A fitted model's guesses for materials that may not exist

Compound; Theory; Remark; Density [g/cm³]
melt-quenched amorphous Ga0.74B0.1Y0.09Hf0.07O1.535; ML-r²SCAN+rVV10; a learned potential made the glass; 5.4